Estimates, from a fitted model

Columns: ML-estimated heat of formation [eV atom⁻¹]; ML-estimated volume per atom [Å³]; ML-estimated bulk modulus [gigapascals]; ML-estimated coefficient of thermal conductivity [W/(m K)]; ML-estimated thermal expansion coefficient [10⁻⁶/K]
Ti0.5Cu0.5H2: -0.15, 7.1, 90, 13.0, 16
CdF6KMgTl: -2.8, 15.4, 51, 1.14, 20
LuO3Rh0.95Ga0.05: -2.5, 11.0, 210, 4.22, 8
ZnCsCl3: -1.9, 30, 14, 0.61, 33
Lu2ZnNi2 (Immm): -0.48, 17.7, 100, 25.7, 13
CdCa3Rb2Br6Cl4: -2.2, 32, 18, 0.60, 27
cadmium selenate (CdSeO4): -1.1, 13.4, 63, 3.83, 11
Li5SbSe5: -1.0, 22, 26, 1.08, 22
PtGa2Sc23Sr6: -0.22, 28, 43, 1.54, 14
PtK2O3 (C2/c): -1.3, 16.2, 57, 3.61, 21
dicesium selenide (Cs2Se): -1.3, 44, 14, 0.78, 35
CdCs2SiF8: -3.2, 17.1, 36, 0.90, 20
Ni5Si3: -0.49, 11.3, 190, 20.7, 13
InAgRb2Cl6: -1.6, 28, 29, 0.69, 25
BiAu1.92Zn0.08: 0.01, 21, 100, 12.5, 17
Al4CTe4: -0.49, 26, 40, 2.78, 9
VF: -2.0, 12.0, 80, 8.7, 13
Ta3LiSrN6: -1.3, 12.2, 170, 3.59, 10
BaPbS3: -1.1, 28, 38, 0.77, 16
ReH4AsO4: -1.0, 11.7, 19, 2.12, 24
ferrous selenate (FeSeO4): -1.2, 13.1, 55, 3.57, 12
Ag6Cu2Fe2Se7: -0.22, 21, 51, 0.478, 14
KCsCl2: -2.3, 35, 17, 1.38, 40
GaAl3PH3O10: -2.6, 9.1, 120, 3.20, 7.8
Ho2PrCOF3: -3.4, 15.0, 100, 2.15, 12
LuSmOF4: -4.2, 13.2, 110, 1.85, 14
Sr3Ta6Ga4Cu6: -0.17, 18.5, 100, 10.9, 11
Zn4O: -0.51, 14.7, 75, 15.3, 16
Rb2PtBr6 (Fm-3m): -1.2, 32, 14, 0.65, 43
BaMgSi2O6: -3.3, 13.1, 80, 2.54, 11
Nd5Sb3: -1.1, 30, 62, 5.2, 13
CdI3K: -1.1, 38, 16, 0.404, 31